Values estimated by a neural network for real and hypothetical materials (not calculations):

1. NbCo6Ge [P4/mmm]: ML-r2SCAN meta-GGA R(550 nm) 59.8 %
2. RhNiF8 [Pmm2, No. 25]: ML-r2SCAN meta-GGA Young's modulus E 42.2 GPa